Read every value below as a machine-learned estimate of what the stated method would give, not as a calculation or measurement. Some random noise has been added.

Density functional theory with ML-HSE06 puts the binding energy (drop in energy from two distant neutral defects to one neutral pair) for the Pd adatom in the first coordination shell of an extra Cl atom on the monolayer in monolayer MoS2 at about 2.6 eV.
The ML-HSE06 data give the pair stabilization energy (energy saved by combining two neutral defects into a neutral complex) for a pair of adjacent defects in Al2O3 (C2/m) comprising an interstitial Pt atom and the Cu_i defect as 1.18 eV.
At the ML-HSE06 level, the pair dissociation energy (energy needed to split the neutral pair into isolated neutral defects) for S at a site normally held by O in the first coordination shell of an extra S atom between lattice sites in quartz-type GeO2 is 0.10 eV.
ML-HSE06 predicts the pairwise binding energy for the Cl interstitial and Zn substituting for Ca side by side in CaF2 (remark: all defects neutral) to be 2.4 eV.
With ML-HSE06, the association energy (energy released on pairing, with all species neutral) for an interstitial Cu atom immediately neighbouring Pd on the W sublattice in WSe2 (P63/mmc) is 1.8 eV.
Note on the nearest-neighbour configuration of a single Sc atom replacing Te and the Mg_Te substitutional defect in monolayer MoTe2: defect-pair binding energy (all species neutral, positive for attraction) with ML-HSE06 is 0.7 eV.
What does ML-HSE06 give for the neutral-pair binding energy of the 1NN complex of Sc occupying one In site with the B_i defect in bixbyite In2O3? 0.9 eV.
Note on a pair of adjacent defects in C (Fd-3m) comprising a single N interstitial and one Ru atom in an interstitial position (remark: all defects neutral): pair binding energy with ML-HSE06 is 5.9 eV.
According to ML-HSE06, the pair binding energy (energy of the isolated neutral defects minus that of the neutral pair) for the nearest-neighbour configuration of Al occupying one Zr site and substitutional Ba on the Si site in zircon, ZrSiO4 equals 0.71 eV.
